monoclinic Y2MoThO6 in P21/c
functional: ML-r²SCAN+U shifted to the HSE06 gap
birefringence at a wavelength of 589 nm: 0.083

orthorhombic Ca2CdBiSb in Cmc21
functional: ML-r²SCAN+rVV10 shifted to the HSE06 gap
birefringence at a wavelength of 589 nm: 0.31

tetragonal Na5Ca4Si4O16F in I-4
functional: ML-r²SCAN shifted to the HSE06 gap
birefringence at a wavelength of 589 nm: 0.0197

K6OBr2F2 in C2/m
functional: ML-r²SCAN+rVV10 shifted to the HSE06 gap
birefringence at a wavelength of 589 nm: 0.0164